These calculated values have been blurred a little, so none is exact.

The approximate HSE06 prediction for the ε(3+/4+) − Ev of the Ga–N complex (Ga(In)–N(O)) in c-In₂O₃ (remark: the host may rearrange around Ga_In–N_O(+4)) is 0.83 eV.
Within approximate HSE06, the binding energy (neutral pair from neutral constituents, energy cost of separating the pair) for Ga on Cd's site next to interstitial H in zinc-blende CdTe (F-43m) comes to 1.39 eV.
Next is Zn/AlGaAs₂(110) (remark: this method failed a lab check: a barrier's change between two contacts on one III–V crystal; this method failed a lab check: a barrier's change between two nitrides or other such compounds on Si or Ge), where approximate r2SCAN with HSE06 band edges puts the Schottky barrier to the conduction band at 0.75 eV.
In the case of the amorphous YO₁.₀₉N₀.₂₇/1L WSe₂ interface (remark: a learned potential made the glass; this method failed its lab check), the band offset CBM(insulator) − CBM(semiconductor) from approximate r2SCAN with hybrid band edges is 2.49 eV.
Approximate HSE06 puts the ε(+/2+) − Ev for the C–O complex (C(N)–O(N)) in β-Si₃N₄ (P6₃/m) at 0.94 eV.
With exchange and correlation described by approximate HSE06, the binding energy (C(O)⁶⁺ + F(O)⁺ → (C(O)-F(O))⁷⁺, energy cost of separating the pair) for C on O's site next to F on O's site in bixbyite In2O3 (Ia-3) (remark: C_O–F_O(+7) may not be converged; C_O(+6) may not be converged) is about -1.81 eV.
Method: approximate r2SCAN with HSE06 band edges; property: Schottky barrier to the valence band; structure: GdSi/Si(100), with Ag segregation (remark: this method failed its lab check; 4f levels left out); value: 0.2 eV.
For a Fe₂O₃(01-12)/Zn₂PN₃(100) heterostructure, approximate r2SCAN+rVV10 with HSE06 band edges gives the band offset CBM(film) − CBM(substrate) as about -0.75 eV.
Our approximate r2SCAN+rVV10 with HSE06 band edges estimate of the band offset VBM(film) − VBM(substrate) for a ZnTe(110)/InI(010) heterostructure is -0.81 eV.
Within approximate r2SCAN+rVV10, the unrelaxed work of separation W_sep for the 1L InSe/Pb(100) interface comes to about 0.07 J/m^2.
Evaluating the dopant energy in bulk In₀.₅Ga₀.₅P relative to bulk GaAs for Cd substituting for Ga or In at the In₀.₅Ga₀.₅P/GaAs(001) interface (1.56×10¹⁴ per cm²) with approximate r2SCAN gives about 0.0 eV.
The approximate r2SCAN (VASP, relaxed) value of the segregation energy with respect to a bulk site for substitutional As on Si site 1 of plane 2, with 4 Si nearest neighbors, in sample 2 of an amorphous Co₀.₅₀Si₀.₅₀ contact to Si is about -0.8 eV.
For reference, the approximate HSE06 metastable ε(4+/5+) − Ev for the C–Si complex (C(O)–Si(Hf)) in HfO₂ (Pca2₁) is about 1.51 eV.
According to approximate r2SCAN+rVV10 with HSE06 band edges, the band offset VBM(bottom layer) − VBM(top layer) for 1L-GaSe/1L-TeO₂ (remark: this method failed a lab check: barrier for holes) equals -0.14 eV.
For the segregation energy from bulk Ge for Sn_Ge or Sn_Si at the Ge/Si(001) interface (1.69×10¹⁴ per cm²), the approximate r2SCAN value is 0.1 eV.
